Approximate values from a learned model (not calculations).

Compound	Symmetry	Method	Remark	Result
melt-quenched amorphous GaScAsS (atomic ratio Ga:Sc:As:S = 17:8:65:10)	-	ML-r2SCAN with HSE06's shift	a learned potential made the glass; this method failed a lab check	estimated Tauc band gap 1.21 eV
Hg₀.₄₃₇₅Zn₀.₅₆₂₅S₀.₈₇₅Te₀.₁₂₅/AlGaAs (25% Al) interface, coherently strained to (001)-oriented GaAs	-	ML-HSE06 + spin-orbit coupling	this method failed a lab check	band offset VBM(Hg₀.₄₃₇₅Zn₀.₅₆₂₅S₀.₈₇₅Te₀.₁₂₅) − VBM(Al₀.₂₅Ga₀.₇₅As) -0.55 eV
Dy₂Bi₆TeO₁₅	#2	ML-r2SCANh	-	clamped-ion dielectric permittivity ε(∞) 4.98
orthorhombic SiSe₂(010)/hexagonal WSe₂(0001) heterojunction, lattice match 2	-	ML-r2SCAN+rVV10 with HSE06 band edges	-	band offset VBM(SiSe₂) − VBM(WSe₂) -1.24 eV